Li2SiTeO6 in R3, #146; ML-r²SCAN and HSE06; high-frequency dielectric constant 3.15
Th2Cs2S5 in Cmce, #64; ML-DFT (r2SCAN); clamped-ion permittivity ε∞ computed with the r2SCAN functional 5.79
Zn2MgO3 in P21, #4; ML-DFT (r2SCAN); high-frequency dielectric constant 3.65
K10Te3W2O20 in C2/m, #12; ML-hybrid DFT (HSE06); high-frequency dielectric constant 2.87
K2Zn3Se4 in Ibam; ML-DFT (r2SCAN); clamped-ion permittivity ε∞ computed with the r2SCAN functional 4.84
CuAcS2 in P21/c, #14; ML-DFT (r2SCAN); high-frequency dielectric constant 7.48
Ag2In2GeS6 in Cc; ML-hybrid DFT (HSE06); high-frequency dielectric constant 5.59
Co3Li2O6 in Cc, #9; ML-PBEsol+U; high-frequency dielectric constant 8.6
Al4SrO7 in Pmn21, #31; ML-hybrid DFT (HSE06); high-frequency dielectric constant 2.63
KB4O6F in C2, #5; ML-DFT (r2SCAN); high-frequency dielectric constant 2.23
NiV2O6 in Pbam; ML-r²SCAN+U and HSE06; high-frequency dielectric constant 5.47
NbPaBaO6 in P-31c, #163; ML-DFT (r2SCAN); clamped-ion permittivity ε∞ computed with the r2SCAN functional 3.92
KNa3MoO5 in C2/m; ML-hybrid DFT (HSE06); high-frequency dielectric constant 2.73
Zn2CuCa2P3 in P63/mmc, #194; ML-DFT (r2SCAN); high-frequency dielectric constant 10.1
HgAgSI in Pna21, #33; ML-DFT (r2SCAN); clamped-ion permittivity ε∞ computed with the r2SCAN functional 5.84
Al2Y6SiS14 in C2, #5; ML-DFT (r2SCAN); high-frequency dielectric constant 6.26